Surrogate-model predictions

Nb₃Sn(110) (Pm3̄n) on top of YRh₂(110) (Fd3̄m) | ML-predicted r2SCAN+rVV10 | work of separation: 5.8 J/m²